compound & method & remark & barrier height for electrons going from KNbO$_3$ to Ca$_{0.5}$Pb$_{0.5}$TiO$_3$ [eV] \\
\hline
KNbO$_3$–Ca$_x$Pb$_{1-x}$TiO$_3$ (x = 0.5) heterointerface on La$_{0.5}$Bi$_{0.5}$GaO$_3$(001) & an ML model of a dielectric-dependent hybrid + spin-orbit coupling & this method failed a lab check & 0.69 \\